Estimated by a model fitted to DFT

Calculations on a film of RbAgO(110) (I4/mmm) on ZnSnF6(01-12) (R-3) with surrogate r2SCAN+rVV10 yield an ideal work of separation (W_sep) of 0.59 J/m².
With surrogate r2SCAN+rVV10, we obtain for a Ca(001) coating on BaO(001) (remark: this method failed a lab check: a work of adhesion's change between two substrates) a separation work of 0.87 J/m².
With surrogate r2SCAN+rVV10, we obtain for P-6m2 NbN(10-10) on Pnma Sb2Se3(101) (remark: this method failed a lab check: work of separation) an ideal work of separation (W_sep) of 0.32 J/m².
With surrogate r2SCAN+rVV10, we obtain for a film of NbSi2(0001) (P6222) on Cr(111) (Im-3m) an ideal work of separation (W_sep) of 3.86 J/m².
With surrogate r2SCAN+rVV10, we obtain for a film of Bi(01-12) (R-3m) on NbAu2(10-10) (P6/mmm) an ideal work of separation (W_sep) of 2.58 J/m².
Calculations on a film of TaB(010) (Cmcm) on YPO4(100) (I41/amd) with surrogate r2SCAN+rVV10 (remark: this method failed a lab check: work of separation) yield an ideal work of separation (W_sep) of 1.75 J/m².
Calculations on P6/mmm ThNi2(10-10) on F-43m CdS(110) with surrogate r2SCAN+rVV10 (remark: this method failed a lab check: work of separation) yield an ideal work of separation (W_sep) of 2.1 J/m².
With surrogate r2SCAN+rVV10, we obtain for a film of LaPd3(100) (Pm-3m) on AgGaS2(101) (I-42d) (remark: this method failed a lab check: work of separation) an ideal work of separation (W_sep) of 2 J/m².
Calculations on Im-3m Na(111) on P63/mmc NiSb(0001) with surrogate r2SCAN+rVV10 yield an ideal work of separation (W_sep) of 1.44 J/m².
Calculations on a film of HfB2(0001) (P6/mmm) on Nb5N6(0001) (P63/mcm) with surrogate r2SCAN+rVV10 yield an ideal work of separation (W_sep) of 3.63 J/m².
With surrogate r2SCAN+rVV10, we obtain for a film of Ti6Ge5(011) (Ibam) on Y2C(0001) (R-3m) an ideal work of separation (W_sep) of 2.43 J/m².
Calculations on a film of Hf3Al3C5(0001) (P63/mmc) on AgGaS2(101) (I-42d) with surrogate r2SCAN+rVV10 (remark: this method failed a lab check: work of separation) yield an ideal work of separation (W_sep) of 2.19 J/m².